Ag1 Ge1 P3 Si1 in Cm, monoclinic, Al<sub>Ge</sub> defect, in the growth that favours it most by ML-r²SCAN with HSE06 band edges (remark: further charges may be stable) → energy of defect formation with the Fermi level at the gap centre -0.13 eV
Zn3Sb2P4 in Pna21, Sb on P's site, in the growth that favours it most by ML-r²SCAN+rVV10 with HSE06 band edges (remark: further charges may be stable) → energy of defect formation with the Fermi level at the gap centre 0.21 eV
Al2 O5 Sr2 in Ima2, orthorhombic, Li<sub>Al</sub> defect by an ML model of the study of a defect (r²SCAN, against HSE06's band edges) (remark: further charges may be stable) → defect formation enthalpy at mid-gap E<sub>F</sub> under the growth conditions most favourable to the defect -0.70 eV
O2 Ti1 in I4<sub>1</sub>/amd, tetragonal, P<sub>i</sub> defect by an ML model of the study of a defect (r²SCAN, against HSE06's band edges) (remark: further charges may be stable) → defect formation enthalpy at mid-gap E<sub>F</sub> under the growth conditions most favourable to the defect -2.55 eV
BiSb3Te6 in R-3m, interstitial Be by an ML model of the study of a defect (r²SCAN+rVV10, against HSE06's band edges) (remark: further charges may be stable) → defect formation enthalpy at mid-gap E<sub>F</sub> under the growth conditions most favourable to the defect 1.46 eV
Al1 Cd2 Li1 P4 Si1 in C2, monoclinic, V<sub>Si</sub> defect, in the growth that favours it most by ML-r²SCAN with HSE06 band edges (remark: further charges may be stable) → energy of defect formation with the Fermi level at the gap centre 2.28 eV
Ce2MnO5 in Pnma, O vacancy, in the growth that favours it most by ML-r²SCAN with HSE06 band edges (remark: further charges may be stable) → energy of defect formation with the Fermi level at the gap centre 0.25 eV
In4 O12 Sn3 in P1, triclinic, Ni<sub>Sn</sub> defect, in the growth that favours it most by ML-r²SCAN with HSE06 band edges (remark: further charges may be stable) → energy of defect formation with the Fermi level at the gap centre 1.67 eV
Bi4 P6 Se18 in P-1, triclinic, H<sub>i</sub> defect, in the growth that favours it most by ML-r²SCAN+rVV10 with HSE06 band edges (remark: further charges may be stable) → energy of defect formation with the Fermi level at the gap centre 1.12 eV
Mg2SnSiN4 in Pc, Sc on Si's site by an ML model of the study of a defect (r²SCAN+rVV10, against HSE06's band edges, with one trapped carrier's self-interaction removed) (remark: further charges may be stable) → defect formation enthalpy at mid-gap E<sub>F</sub> under the growth conditions most favourable to the defect 2.02 eV
ZnMoTeO6 in P-421m, O vacancy, in the growth that favours it most by ML-r²SCAN+rVV10 with HSE06 band edges (remark: further charges may be stable) → energy of defect formation with the Fermi level at the gap centre 0.82 eV
Eu2 S20 Si8 Sn1 in I422, tetragonal, Ge<sub>Sn</sub> defect, in the growth that favours it most by ML-r²SCAN with HSE06 band edges (remark: further charges may be stable) → energy of defect formation with the Fermi level at the gap centre 0.26 eV
Bi1 S2 in C2/m, monoclinic, S<sub>i</sub> defect by an ML model of the study of a defect (r²SCAN, against HSE06's band edges) (remark: further charges may be stable) → defect formation enthalpy at mid-gap E<sub>F</sub> under the growth conditions most favourable to the defect 1.04 eV
Hf2 Na3 Nb7 O23 in C2/m, monoclinic, O<sub>i</sub> defect, in the growth that favours it most by ML-r²SCAN with HSE06 band edges (remark: further charges may be stable) → energy of defect formation with the Fermi level at the gap centre 1.83 eV
Be1 Te1 in P3<sub>2</sub>21, trigonal, Te<sub>i</sub> defect, in the growth that favours it most by ML-r²SCAN+rVV10 with HSE06 band edges (remark: further charges may be stable) → energy of defect formation with the Fermi level at the gap centre 3.45 eV
K3BiO3 in I-43m, interstitial O, in the growth that favours it most by ML-r²SCAN with HSE06 band edges (remark: further charges may be stable) → energy of defect formation with the Fermi level at the gap centre 1.10 eV